MoC(11$\bar{2}$0) on Cu$_{2}$SnS$_{3}$(010)
functional: ML-r2SCAN+rVV10
remark: this method failed a lab check
interfacial work of separation: 2.48 J/m^2

a-La$_{0.49}$Nb$_{0.47}$Si$_{0.04}$O$_{1.99}$
functional: ML-r2SCAN+rVV10
remark: a learned potential made the glass
density (d): 5.45 g cm⁻³